A fitted model's guesses for real and hypothetical materials.

ML-DFT (r2SCAN) run on Fe7Al3 (R-3m) finished: interband part of Im ε(ω) at a photon energy of 2 eV = 15.7
ML-DFT (r2SCAN) run on La6Al8GaCu3Pt9 (#82) finished: interband part of Im ε(ω) at a photon energy of 2 eV = 13.6
ML-DFT (r2SCAN) run on WPd2 (#63) finished: interband part of Im ε(ω) at a photon energy of 2 eV = 28.8
ML-DFT (r2SCAN) run on NdTi2Nb2Co2Pd2 (#25) finished: interband part of Im ε(ω) at a photon energy of 2 eV = 25.3